# Values estimated by a neural network for known or invented materials

With ML-r2SCAN+rVV10 with HSE06 band edges, we obtain for a fcc Ac(111)/cubic GaP(100) Schottky contact (remark: this method failed a lab check) a Schottky barrier height for electrons of 1.22 eV.
Calculations on a hexagonal Pd<sub>2</sub>Si(10-10)/orthorhombic ZnSiN<sub>2</sub>(010) Schottky contact with ML-r2SCAN+rVV10 with HSE06 band edges (remark: this method failed a lab check) yield a Schottky barrier height for electrons of 2.47 eV.